Estimated by a model fitted to DFT

Pnma CoB(110) on Cmcm Al2TiO5(010)
functional: ML-r²SCAN+rVV10
remark: this method failed a lab check: work of separation
work of separation: 1.37 J/m²